Calculated results with some random noise added

Compound & Space group & System & Theory & Remark & Result \\
\hline
ordered Hf$_{0.5}$Zr$_{0.5}$O$_{2}$ & Pc & pair made of a strontium atom occupying a hafnium lattice site and interstitial hydrogen, ordered alloy structure & approximate DFT-HSE06 & the host may rearrange around Sr_Hf–H_i(+2); the host may rearrange around Sr_Hf–H_i(+1) & transition level above valence band (+2/+1) 0.7 eV \\
alpha-Al2O3 & R-3c & Y on Al's site next to Zn on Al's site & approximate DFT-HSE06 & - & transition level above valence band (+1/0) 0.53 eV \\
zinc-blende Si$_{0.5}$Ge$_{0.5}$ & F$\bar{4}$3m & pair made of a carbon atom occupying a silicon lattice site and interstitial hydrogen, ordered alloy structure & approximate DFT-HSE06 & C_Si–H_i(-1) can rearrange into a lower defect; C_Si–H_i can rearrange into a lower defect & transition level above valence band (0/-1) 1.12 eV \\
wurtzite AlN & P63mc & Zr on Al's site next to a vacancy of Al & approximate DFT-HSE06 & - & transition level above valence band (-1/-2) 2.55 eV \\
monoclinic ZrO2 & P21/c & La on Zr's site next to Y on Zr's site & approximate DFT-HSE06 & the host may rearrange around La_Zr–Y_Zr(+2); the host may rearrange around La_Zr–Y_Zr(+1) & transition level above valence band (+2/+1) 0.92 eV \\
β-Ga$_{2}$O$_{3}$ & C2/m & pair made of a carbon atom occupying an oxygen lattice site and a sulfur atom occupying an oxygen lattice site & approximate DFT-HSE06 & C_O–S_O(+4) may not be converged; the host may rearrange around C_O–S_O(+4) & transition level above valence band (+4/+2) 1.65 eV \\
monoclinic HfO$_{2}$ & P2$_{1}$/c & pair made of a lutetium atom occupying a hafnium lattice site and a titanium atom occupying a hafnium lattice site & approximate DFT-HSE06 & - & transition level above valence band (+1/0) 0.78 eV \\
wurtzite GaN & P63mc & Al on Ga's site next to Li on Ga's site & approximate DFT-HSE06 & - & transition level above valence band (0/-1) 0.43 eV \\
diamond (C) & - & pair made of substitutional aluminum and substitutional aluminum & approximate DFT-HSE06 & - & transition level above valence band (0/-1) 4.53 eV \\
wurtzite ZnO & - & pair made of a lithium atom occupying a zinc lattice site and a zinc-site vacancy & approximate DFT-HSE06 & - & transition level above valence band (-1/-2) 1.66 eV \\
zinc-blende GaAs & F$\bar{4}$3m & pair made of a gallium-on-arsenic antisite defect and an oxygen atom occupying an arsenic lattice site & approximate DFT-HSE06 & - & transition level above valence band (0/-1) 0.56 eV \\
CaF2 & Fm-3m & Y on Ca's site next to a vacancy of Ca & approximate DFT-HSE06 & the host may rearrange around Y_Ca–v_Ca(+1) & transition level above valence band (+1/0) 1.52 eV \\
diamond cubic Si & Fd$\bar{3}$m & pair made of substitutional gold and substitutional nitrogen & approximate DFT-HSE06 & - & transition level above valence band (+1/0) 0.22 eV \\
alpha-quartz SiO$_{2}$ & P3$_{2}$21 & aluminum atom occupying a silicon lattice site & approximate DFT-HSE06 & - & transition level above valence band (0/-1) 1.37 eV \\
zinc-blende GaSb & F-43m & Te on Sb's site next to a vacancy of Sb & approximate DFT-HSE06 & Te_Sb–v_Sb(0) can rearrange into a lower defect; the host may rearrange around Te_Sb–v_Sb(0); Te_Sb–v_Sb can rearrange into a lower defect & transition level above valence band (0/-2) 0.89 eV \\
BN & F$\bar{4}$3m & pair made of a carbon atom occupying a nitrogen lattice site and a carbon atom occupying a nitrogen lattice site & approximate DFT-HSE06 & - & transition level above valence band (0/-1) 2.01 eV \\
InGaZnO$_{4}$ & P2/m & pair made of a tungsten atom occupying an indium lattice site and a zinc-site vacancy, ordered alloy structure & approximate DFT-HSE06 & - & transition level above valence band (+2/+1) 0.16 eV \\